crystal & symmetry & functional & B$_0$ [GPa] \\
\hline
triclinic Fr$_2$SbP$_{11}$H$_4$ & P$\bar{1}$ & ML-r2SCAN+rVV10 & 13.5 \\
tetragonal Ni$_5$Ti$_3$B$_2$ & P4/mbm & ML-r2SCAN meta-GGA & 208 \\
rhombohedral NiSn$_8$Si$_6$O$_{21}$ & R$\bar{3}$c & ML-r2SCAN meta-GGA & 38.5 \\
tetragonal W$_2$Ir$_3$Sc$_2$Mg$_7$ & P4mm & ML-r2SCAN meta-GGA & 83 \\
tetragonal Pt$_2$EuSi$_2$ & I4/mmm & ML-r2SCAN meta-GGA & 135 \\
Zr4PtCu3 & Pmm2 & ML-r2SCAN+rVV10 & 138 \\
monoclinic SnZn$_3$Ra$_2$HF$_{11}$ & P2$_1$ & ML-r2SCAN meta-GGA & 56 \\
tetragonal GaAuPd$_2$ & I4/mmm & ML-r2SCAN+rVV10 & 176 \\